Sr3In4B2F24 (Pm) by ML-r2SCAN → bulk elastic modulus 48.1 GPa
RhTe2 on N-terminated diamond(001) by ML-r²SCAN with HSE06 band edges (remark: this method failed a lab check) → n-SBH 3.31 eV
Ni3(Se2O7)(SeO4)2 (Cmcm) by ML-r²SCAN+U → effective mass of electrons 0.52 mₑ
KCeVO5 (C2/c), O diffusion via vacancies, ion charge: -2, path: the easiest by ML-r²SCAN on a learned potential's paths → barrier height for migration 0.55 eV
TiCu on SiGe(001) by ML-r2SCAN → interfacial energy -0.33 J/m2
CsRbSeO3 (P-3m1) by ML-r2SCAN → formation enthalpy -1.59 eV per atom
TmLa2Co9 (R-3m) by ML-r2SCAN → formation enthalpy 0.02 eV per atom
NbPdAuTe (P4mm) by ML-r2SCAN → modulus of rigidity (G) 29.3 GPa
arsenene monolayer supported on Fe (110) by ML-r²SCAN+rVV10 with HSE06 band edges (remark: this method failed a lab check) → n-SBH 0.79 eV
SiC (P63mc), O on C's site by ML-r2SCAN (remark: further charges may be stable) → transition level ε(+/0) measured from the VBM 2.36 eV
Bi (0001)/KCl (001) stack by ML-r²SCAN+rVV10 (remark: this method failed a lab check) → ideal work of separation 0.19 J/m2
MgIn2SnP4 (I-4) by ML-r2SCAN → electronic dielectric permittivity εel (r2SCAN meta-GGA) 9.0